## Al₂Ga₂Ge₄Re₃Tc (P4mm)
ML-r²SCAN results
ε_∞ (r2SCAN): 20

## amorphous La-Si-Al-O (cation ratio La:Si:Al = 41:37:22)
ML-r²SCAN results
remark: a learned potential made the glass
static relative permittivity ε_r: 13

## AsCa₂ClO₄(011) surface (Pbcm), from the bulk band edges
ML-HSE results
valence band maximum below the vacuum level: 7.6 eV

## common salt (Fm3̄m)
ML-r²SCAN results
optical dielectric constant: 2.4

## amorphous SiO₂/HfO₂ interface modified by an oxide layer of 50 at.% Ca and 50 at.% Ho on a cation basis
ML-r²SCAN results
remark: a learned potential made the glass; this method failed a lab check; the HfO2 is largely crystalline
ΔVt: -0.64 V

## Im-3m Na(110) on Pnma Bi2S3(100)
ML-r2SCAN+rVV10 with HSE06 band edges results
remark: this method failed a lab check
Schottky barrier to the conduction band: -0.4 eV

## CuVF8 (P21)
ML-HSE results
predicted band gap: 3.3 eV

## NSbSc (P4/nmm)
ML-r2SCAN+rVV10 results
plasma frequency ω_p: 6.0 eV

## CuAu5Se3 (P4/nmm), (112) surface
ML-r2SCAN+rVV10 results
surface energy σ: 0.5 J/m²

## Nb3Ge on CdS(0001)
ML-r²SCAN results
interfacial energy per unit area (γ_int): -0.1 J/m²

## Na₂Se₃Sn₂(100) surface (P2₁/c)
ML-r2SCAN+rVV10 results
valence band maximum below the vacuum level: 4.4 eV

## NiSi₂(110) [Fm3̄m]/MgSiN₂(010) [Pna2₁] interface
ML-r2SCAN+rVV10 results
remark: this method failed a lab check
work of separation: 1.7 J/m²

## Zr(0001)/CaO(110)
ML-r2SCAN+rVV10 with HSE06 band edges results
Schottky barrier to the conduction band: 1.2 eV

## AsCu₆ (R3̄m)
ML-optB86b-vdW results
predicted band gap: 0.0 eV

## V(110)/ThO₂(110)
ML-r2SCAN+rVV10 with HSE06 band edges results
Schottky barrier to the conduction band: 1.6 eV

## NiSi2O5 (Pbcn)
ML-r2SCAN+U results
formation enthalpy: -2.6 eV per atom